ML estimates for real and hypothetical materials.

Crystal	Space group	Method	Result
LiSiAlO$_{4}$	Pc	ML-r2SCAN	r2SCAN high-frequency relative permittivity 2.44
Bi$_{25}$VO$_{40}$	C2	ML-r2SCAN	r2SCAN high-frequency relative permittivity 5.54
Ba$_{2}$CdGe$_{2}$OS$_{6}$	P3	ML-r2SCAN	ε$_{inf}$ 4.70
Sr2Si3O8	P21/c	ML-r²SCAN0	ε$_{inf}$ 2.42
K$_{3}$TeO$_{3}$F$_{3}$	R3	ML-HSE06	ε$_{inf}$ 2.20
ScTiTaO$_{6}$	P321	ML-r2SCAN	r2SCAN high-frequency relative permittivity 5.34
Na$_{5}$VSe$_{4}$F$_{2}$	Amm2	ML-r2SCAN	ε$_{inf}$ 4.61
YAl$_{7}$N$_{8}$	Cm	ML-r2SCAN	r2SCAN high-frequency relative permittivity 4.63
CdTeO$_{3}$	P-1	ML-r2SCAN	r2SCAN high-frequency relative permittivity 4.10
Sr$_{3}$InTeI$_{5}$	Cmcm	ML-HSE06	ε$_{inf}$ 4.21
BiSn$_{4}$PTe$_{4}$	I4	ML-r²SCANh	ε$_{inf}$ 31.7
CrFeO$_{3}$	P1	ML-HSE06	ε$_{inf}$ 5.70
Ce$_{7}$Ni$_{3}$Pt$_{3}$O$_{22}$	Cmm2	ML-r²SCAN+U and HSE06	ε$_{inf}$ 7.00
RbLi2Sc3O6	P63/mmc	ML-r2SCAN	r2SCAN high-frequency relative permittivity 3.72
Li6LaScN4	#1	ML-r2SCAN	r2SCAN high-frequency relative permittivity 5.70
Ca$_{5}$As$_{3}$F	Pnnm	ML-HSE06	ε$_{inf}$ 7.08
Y$_{4}$SrSe$_{7}$	C2/m	ML-PBEsol+U	ε$_{inf}$ 6.65
YMgGaSnS$_{5}$	R32	ML-HSE06	ε$_{inf}$ 6.63
ZnAl$_{2}$SiP$_{4}$	I-42m	ML-r2SCAN	r2SCAN high-frequency relative permittivity 8.3
Cd$_{5}$Si$_{6}$SnO$_{19}$	Pnma	ML-HSE06	ε$_{inf}$ 2.93
BiSeI	Pnma	ML-HSE06	ε$_{inf}$ 9.1
BaTa$_{2}$O$_{6}$	P1	ML-r2SCAN	r2SCAN high-frequency relative permittivity 4.65
Sb2O2(SeO4)	C2	ML-r²SCAN and r²SCAN+rVV10	ε$_{inf}$ 4.23
TmSc(BO$_{3}$)$_{2}$	R-3	ML-r2SCAN	ε$_{inf}$ 3.43
Sc2SiO5	Pnnm	ML-HSE06	ε$_{inf}$ 3.10
ZnSb2B2O7	R32	ML-HSE06	ε$_{inf}$ 3.84
UFe2O6	#12	ML-HSE06	ε$_{inf}$ 5.54
GdV2BiO8	P63/m	ML-r2SCAN	ε$_{inf}$ 4.57
Mg$_{4}$MnTe$_{4}$Se	Pmmn	ML-r²SCAN+rVV10 and HSE06	ε$_{inf}$ 5.17
ordered Mg$_{0.75}$Zn$_{0.25}$Te	Pmn2$_{1}$	ML-r²SCAN and r²SCAN+rVV10	ε$_{inf}$ 5.52
Ba$_{2}$Al$_{2}$Te$_{5}$	Cmc2$_{1}$	ML-r2SCAN	ε$_{inf}$ 6.34
Tl4TeS5	P-1	ML-r2SCAN	r2SCAN high-frequency relative permittivity 9.8